# A fitted model's guesses (not first-principles results)

film of TeO₂(101) on AlInAs₂(100) [zincblende (110)]; ML-r2SCAN+rVV10 (remark: this method failed a lab check); work of separation: 1.00 J/m²
orthorhombic monocalcium gallate in Pnma, In-for-Ca substitution; an ML model of the study of a defect (r2SCAN, against HSE06's band edges, with one trapped carrier's self-interaction removed) (remark: further charges may be stable); defect's formation energy in mid-gap, under the growth that favours it: -0.01 eV
monolayer WS2 on PdBi2; ML-r2SCAN+rVV10; unrelaxed work of separation: 0.34 J/m²
tetragonal BaZrSb₂ in I4/mmm, (001) surface plane; ML-r2SCAN+rVV10; work function: 3.38 eV
CaAl₂ on top of AlGaN₂(0001); ML-r2SCAN with HSE06 band edges (remark: this method failed a lab check); electron barrier: 1.07 eV
tetragonal Li₅TaSi₄ in P4/m, (210) surface plane; ML-r2SCAN meta-GGA; surface energy: 0.79 J/m2
silicon tin bismuth oxide glass (Si₀.₅₂Sn₀.₂₆Bi₀.₂₂O₁.₈₉); ML-r2SCAN+rVV10 (remark: a learned potential made the glass); formation energy: -2.33 eV/atom
CuGa in C2/m; ML-r2SCAN meta-GGA (remark: without LO-TO splitting); highest zone-center phonon frequency: 257 cm-1
orthorhombic Sr₃SeS₂ in Immm, (103) surface plane, from the bulk band edges; ML-HSE06 hybrid DFT; ionization energy: 5.08 eV
film of LaNi₂(111) on orthorhombic BaTiO₃(100); ML-r2SCAN+rVV10 (remark: this method failed a lab check); work of separation: 2.53 J/m²
fcc nickel, isolated Sb solute atom; ML-r2SCAN meta-GGA; heat of solution from its element: 0.03 eV
monoclinic W₆Ge₅ in C2/c; ML-DFT (PBEsol); phonon-limited resistivity at 300 K: 125 μΩ cm
Nb₃Ga₂ on top of In₂AsP(001); ML-r2SCAN meta-GGA; interface energy: 0.35 J/m²
HfTa2W4 in R3; ML-r2SCAN meta-GGA; plasma frequency: 5.09 eV
cubic magnesium selenide in Fm3̄m; ML-r2SCAN+rVV10; mean lattice thermal conductivity with one isotope of each element at 300 K by the Boltzmann equation in r2SCAN: 11.3 W/(m K)
a-Al₂Si₂O₇ on GaSb; ML-r2SCAN with hybrid band edges (remark: a learned potential made the glass; this method failed a lab check); electron barrier: 3.37 eV
Ga-S-Se glass (32 at.% S and 7 at.% Se, balance Ga); ML-r2SCAN meta-GGA (remark: a learned potential made the glass); static dielectric constant: 15.9
ML PbI₂ supported on Pd(111); ML-r2SCAN+rVV10 with HSE06 band edges (remark: this method failed a lab check); electron barrier: 0.66 eV
tetragonal Ti₄MnZr₃ in P4/mmm, (201) surface plane; ML-DFT (PBEsol); work function: 3.74 eV
tetragonal TaRuPt₂ in P4/mmm; ML-r2SCAN meta-GGA; estimated band gap: 0.00 eV
monoclinic ordered K₀.₆Rb₂Na₀.₄FeH₆ in C2/m; ML-r2SCAN meta-GGA; mean electron effective mass: 7.4 m_e
monoclinic CaMgSc₂Ag₂Te₃Se₃ in P2₁/m; ML-r2SCAN+rVV10; estimated band gap: 0.74 eV
tetragonal tristrontium aluminate in I4/mmm; ML-r2SCAN meta-GGA (remark: without LO-TO splitting); highest zone-center phonon frequency: 714 cm-1
rhombohedral Ga₇BiSe₈I₇Br in R3c, (112̄0) surface plane; ML-r2SCAN+D4; surface energy: 0.26 J/m2
hexagonal MnIr₁₂ in P6₃22, neutral Ir vacancy, Ir-rich conditions; ML-r2SCAN meta-GGA; formation energy: 1.39 eV
monoclinic PbSiSb₂ in Pm; ML-r2SCAN meta-GGA; estimated band gap: 0.00 eV
AlSb/In₀.₀₆₂₅Al₀.₇₅Ga₀.₁₈₇₅Sb heterojunction, pseudomorphic on In₀.₂₅Al₀.₇₅Sb(001); ML-HSE06 + spin-orbit coupling (remark: this method failed a lab check); electron barrier from the first layer into the second: 0.00 eV
film of ThO₂(110) on MgAl₂O₄(110); ML-r2SCAN+rVV10 (remark: this method failed a lab check); work of separation: 1.84 J/m²
2L-HfNBr; ML-r2SCAN+rVV10 (remark: this method failed a lab check); work of separation: 0.254 J/m²
crystalline AgPt on top of a-HfO₂, with 2 O/nm² at the interface; ML-r2SCAN meta-GGA (remark: a learned potential made the glass); unrelaxed work of separation: 1.93 J/m²
Sr9Gd2Zr5O22 in P-1; ML-HSE06 hybrid DFT; estimated band gap: 5.24 eV
cubic Cd₃BeS₄ in P4̄3m; ML-r2SCAN meta-GGA; shear modulus: 24.0 GPa